Al4GeS4 (Cmmm) / ML-r2SCAN / universal anisotropy index 0.83
AcBi7O24Ti6 (P1) / ML-r²SCAN shifted to the HSE06 gap + SOC / birefringence at 589 nm 0.064
C2ScTa2 (C2/m) / ML-r2SCAN / elastic constant (C66) 121.1 GPa
FeSbSe (P21/c) / ML-r2SCAN / refractive index 4.89
Nb2Cr4C3 (P-3m1) / ML-r2SCAN / states at the Fermi level 0.424 per eV per atom
BiGaPb (I4mm) / ML-r2SCAN / interband ε2 (3 eV) 10.5
AuCu2Mg2Ni2Sc (C2) / ML-r2SCAN / interband ε2 (1.25 eV) 19.6
MnMoSn3 (I4mm) / ML-r2SCAN / bulk over shear modulus 1.66